Output of a DFT surrogate for materials that may not exist (not calculations):

Calculations on the Bi–Ti antisite pair in BiCuO4Ti (space group #99) (charge: 0) with ML-DFT-r2SCAN yield a formation energy of a pair of neighbouring anti-site defects of 1.66 eV.
Calculations on Sc3Hf deposited on a-SiO2 with ML-DFT-r2SCAN (remark: a learned potential made the glass; this method failed a lab check) yield an effective work function of 3.35 eV.